A fitted model's guesses (not calculations).

We ran ML-r²SCAN+rVV10 with HSE06 band edges on a Fd-3m LiZn (100) contact on F-43m InP (100), fit 2 (remark: this method failed a lab check) and found that its barrier height ΦBn is 0.31 eV.